| Crystal | Space group | Case | Theory | Remark | Result |
|---|---|---|---|---|---|
| orthorhombic Ti2Re3RuW2N12 | No. 38 | - | ML-r²SCAN | - | G-modulus 161 GPa |
| Tc in the Ir matrix (T = 500 K) | - | - | ML-r²SCAN | - | Gibbs free energy of grain boundary segregation -0.07 eV |
| non-crystalline Al0.61Si0.39O0.73N0.65 | - | - | ML-r2SCAN+rVV10 | a learned potential made the glass | formation energy -2.17 eV atom⁻¹ |
| triclinic BaRhF5 | No. 2 | - | ML-PBE0 | - | estimated VBM–CBM gap 4.31 eV |
| monolayer MoSe2 on Bi(01-12) | - | - | ML-r2SCAN+rVV10 | - | ideal work of separation (unrelaxed) 0.36 J m⁻² |
| hexagonal Ca2Zr17BiN12O8 | No. 189 | (11-20) face | ML-r²SCAN | - | electron work function 3.11 eV |
| orthorhombic K2MnBr4 | No. 65 | - | ML-HSE | - | high-frequency dielectric constant ε_∞ 2.76 |
| hexagonal Nb2GaWS7 | No. 186 | - | ML-HSE | - | estimated VBM–CBM gap 0.05 eV |